Within ML-r2SCAN, NiRhPd2 (#225) is found to have a modulus of rigidity of 73 GPa.

Within ML-PBEsol, O4Al3 (#191) is found to have a modulus of rigidity of 88 GPa.